Estimates from a network trained on simulations for materials that may not exist:

ML-r²SCAN+rVV10 gives AgInP₂Se₆ in bilayer form (remark: this method failed a lab check) a work of adhesion (W_ad) of 0.266 J m⁻². ML-PBEsol+U predicts that YCuSnS₃ (space group Cmcm) has a static dielectric constant κ of 51.2. ML-DFT-r2SCAN gives AlCd2SnB3O10 (space group P63/m) a conduction-band effective mass of 0.46 m0. ML-DFT-r2SCAN gives RbSrPuF6 (space group P-31c) a predicted band gap of 1.16 eV. ML-DFT-r2SCAN predicts that Sc2B3 (space group Cmcm) has a plasma frequency of 3.75 eV. ML-r²SCAN+rVV10 with HSE06 band edges gives Pt(111) on CaO(001) a φ_Bn of 3.37 eV. ML-r²SCAN+D4 gives Zr4As3 (space group R-3m) a predicted band gap of 0.00 eV. an ML model of a learned potential gives a-Ge₂₄Si₂₂Te₃₅Sb₁₉ a specific mass of 4.94 g cm⁻³. ML-DFT-r2SCAN predicts that ThPd2B2C (space group I4/mmm) has a room-temperature resistivity of 27.4 micro-ohm cm. ML-DFT-r2SCAN predicts that a Lu₃Zn/ZrO₂ stack (remark: a learned potential made the glass) has an unrelaxed W_ad of 4.69 J m⁻². ML-DFT-PBEsol gives Hf₃₆Sn₁₈SbP₁₇ (space group P3̄m1) a bulk modulus of 118 GPa. ML-HSE06 + SOC gives AlSb/Al0.8125Ga0.1875P on In0.25Ga0.75As(110) (remark: this method failed a lab check) a conduction band offset E_c(Al₀.₈₁₂₅Ga₀.₁₈₇₅P) − E_c(AlSb) of 0.01 eV. ML-r²SCAN+rVV10 with HSE06 band edges predicts that TiN(001) on Sr₂TiO₄(001) has a φ_Bn of -0.11 eV. ML-r²SCAN+rVV10 gives K₅ScS₄ (space group Pbca) (temperature: 300) a lattice contribution to the thermal conductivity at room temperature (directional average, single isotope per element, r2SCAN + BTE) of 0.70 W/(m·K). ML-DFT-HSE06 gives a C-on-Hf antisite in Pb₄Hf₃CO₁₂ (space group P1) (remark: further charges may be stable) a (+1/0) thermodynamic transition level above the valence band edge of 0.84 eV. ML-HSE06 + SOC gives In0.25Al0.75Sb/Si0.1875Ge0.8125 on Si0.25Ge0.75(110) (remark: this method failed a lab check) a valence band offset E_v(In₀.₂₅Al₀.₇₅Sb) − E_v(Si₀.₁₈₇₅Ge₀.₈₁₂₅) of 0.48 eV. ML-DFT-r2SCAN gives the copper cadmium tin sulfide(001) surface (space group I4̄2m) an IP of 5.14 eV. ML-DFT-r2SCAN predicts that the RhRuSbO₆(110) surface (space group P4₂nm) has an IP of 6.02 eV. an ML model of a dielectric-dependent hybrid + SOC gives BaSn0.75Ti0.25O3/Ba0.5Ca0.5SnO3 on Ba0.5Sr0.5ZrO3(001) (remark: this method failed a lab check) a conduction band offset E_c(Ba₀.₅Ca₀.₅SnO₃) − E_c(BaSn₀.₇₅Ti₀.₂₅O₃) of -0.89 eV. ML-DFT-r2SCAN gives AuHf₃Al₄ (space group P4/mmm) a modulus of elasticity in shear of 69 GPa. ML-r²SCAN+rVV10 predicts that the Ta₃NbO₁₀(111̄) surface (space group C2/c) has a surface energy σ of 1.17 J m⁻². ML-DFT-r2SCAN predicts that the (10-13) surface of ScTi3N2 (space group P63/mmc) has a surface energy σ of 1.93 J m⁻². ML-r²SCAN+rVV10 gives CdBeSi2P4 (space group I-4) a modulus of elasticity in shear of 54 GPa. ML-DFT-HSE06 gives K₂MnCl₅ (space group I4mm) a predicted band gap of 2.02 eV.